an ML model of a dielectric-dependent hybrid + SOC predicts that the β-AlIn$_x$Ga$_{1-x}$O$_3$ (x = 0.5)–β-AlGaO$_3$ heterointerface on β-Ga$_2$O$_3$(010) (remark: this method failed a lab check) has a CBM of the second layer relative to the first layer of 1.06 eV.
an ML model of a dielectric-dependent hybrid + SOC gives the β-(Al$_x$Ga$_{1-x}$)$_2$O$_3$ (x = 0.25)–β-AlIn$_x$Ga$_{1-x}$O$_3$ (x = 0.5) heterointerface on β-Al$_{0.75}$In$_{0.25}$GaO$_3$($\bar{2}$01) (remark: this method failed a lab check) a CBM of the second layer relative to the first layer of -0.01 eV.
an ML model of a dielectric-dependent hybrid + SOC gives the CaZrO$_3$–KNbO$_3$ heterointerface on SrHf$_{0.75}$Sn$_{0.25}$O$_3$(001) (remark: this method failed a lab check) a CBM of the second layer relative to the first layer of -2.70 eV.
an ML model of a dielectric-dependent hybrid + SOC gives β-Al1.25In0.25Ga0.5O3/β-Al1.5Ga0.5O3 on β-Al0.5In0.25Ga1.25O3(010) (remark: this method failed a lab check) a CBM of the second layer relative to the first layer of 0.70 eV.
an ML model of a dielectric-dependent hybrid + SOC gives the BaTiO$_3$–LaAl$_x$Sc$_{1-x}$O$_3$ (x = 0.5) heterointerface on PbSnO$_3$(001) (remark: this method failed a lab check) a CBM of the second layer relative to the first layer of 2.76 eV.
an ML model of a dielectric-dependent hybrid + SOC gives the SrTiO$_3$–NaNbO$_3$ heterointerface on AgNbO$_3$(001) (remark: this method failed a lab check) a CBM of the second layer relative to the first layer of -0.40 eV.
an ML model of a dielectric-dependent hybrid + SOC gives the SrZr$_x$Ti$_{1-x}$O$_3$ (x = 0.25)–AgNbO$_3$ heterointerface on SrZrO$_3$(001) (remark: this method failed a lab check) a CBM of the second layer relative to the first layer of -0.64 eV.
an ML model of a dielectric-dependent hybrid + SOC predicts that KTaO3/Sr0.5Pb0.5SnO3 on NdScO3(001) (remark: this method failed a lab check) has a CBM of the second layer relative to the first layer of 0.17 eV.
an ML model of a dielectric-dependent hybrid + SOC predicts that the SrSn$_x$Ti$_{1-x}$O$_3$ (x = 0.75)–PbTiO$_3$ heterointerface on KTaO$_3$(001) (remark: this method failed a lab check) has a CBM of the second layer relative to the first layer of -1.37 eV.
an ML model of a dielectric-dependent hybrid + SOC predicts that β-In0.5Ga1.5O3/β-Al1.5Ga0.5O3 on β-Al0.5Ga1.5O3(010) (remark: this method failed a lab check) has a CBM of the second layer relative to the first layer of 2.05 eV.
an ML model of a dielectric-dependent hybrid + SOC gives Sr0.5Pb0.5SnO3/BiScO3 on BiScO3(001) (remark: this method failed a lab check) a CBM of the second layer relative to the first layer of 0.45 eV.
an ML model of a dielectric-dependent hybrid + SOC gives the PbTiO$_3$–KNbO$_3$ heterointerface on KTaO$_3$(001) (remark: this method failed a lab check) a CBM of the second layer relative to the first layer of -0.46 eV.